Learned estimates of DFT results for known or invented materials (not first-principles results)

* Lu3Ti on top of a-HfSiO4: ML-DFT (r2SCAN) (remark: a learned potential made the glass; this method failed a lab check) effective metal work function 3.70 eV
* TlAuTe (Pbca): ML-DFT (r2SCAN) directionally averaged lattice thermal conductivity κl at 300 K for a monoisotopic composition (Peierls–Boltzmann equation, r2SCAN) 0.48 W m⁻¹ K⁻¹
* NCr2Mn (Ama2): ML-DFT (r2SCAN) (remark: without LO-TO splitting) maximum zone-center phonon frequency (no LO-TO splitting) 618 cm⁻¹
* Cu(111)/β-YF3-type YF3(010): ML-r2SCAN+rVV10 (remark: this method failed a lab check) separation work 0.39 J m⁻²
* Y2Pt6Sn (C2/m), (001) surface: ML-DFT (r2SCAN) surface energy γ 1.31 J m⁻²
* InxGa1−xAs (x = 0.5625)/In0.5Al0.125Ga0.375As heterojunction, pseudomorphic on In0.375Al0.625As(001): ML-HSE06+SOC (remark: this method failed a lab check) VBM of the first layer relative to the second layer 0.10 eV
* Cu3Bi3H16C13O (Ama2): ML-r2SCAN+rVV10 effective mass of electrons 0.84 m_0
* glassy silicon tantalum scandium oxide (Ta/(Si+Ta+Sc) = 0.3, Sc/(Si+Ta+Sc) = 0.14): ML-DFT (r2SCAN) (remark: a learned potential made the glass) predicted band gap including tail states 3.99 eV